Machine-learning estimates, not calculations

According to estimated r2SCAN+rVV10, Cmc21 WP2(111) on R-3m RbErS2(10-14) (remark: this method failed a lab check: work of separation) has a work per unit area to separate the interface into two free surfaces of 1 J/m².

At the estimated r2SCAN+rVV10 level, R-3c NdAlO3 (01-12) on top of Pnma CaTiO3 (010) shows a work per unit area to separate the interface into two free surfaces of 2.2 J/m².

At the estimated r2SCAN+rVV10 level, P4/mmm CoPt (100) on top of Pnma Bi2S3 (100) (remark: this method failed a lab check: work of separation) shows a work per unit area to separate the interface into two free surfaces of 1.8 J/m².

According to estimated r2SCAN+rVV10, Fd-3m Si (110) on top of Cmcm AgCuS (110) has a work per unit area to separate the interface into two free surfaces of 1.6 J/m².

At the estimated r2SCAN+rVV10 level, P6_3/mcm Zr5Si3 (0001) on top of I4/mcm TlSe (100) (remark: this method failed a lab check: work of separation) shows a work per unit area to separate the interface into two free surfaces of 2.7 J/m².

According to estimated r2SCAN+rVV10, P4/nmm InBi (001) on top of Fm-3m Al (100) has a work per unit area to separate the interface into two free surfaces of 0.8 J/m².

According to estimated r2SCAN+rVV10, Fd-3m ZrW2 (111) on top of I4/mcm Zr2Si (001) has a work per unit area to separate the interface into two free surfaces of 4.7 J/m².

At the estimated r2SCAN+rVV10 level, Fd-3m YPt2(110) on P2/c InNbO4(110) (remark: this method failed a lab check: work of separation) shows a work per unit area to separate the interface into two free surfaces of 2.8 J/m².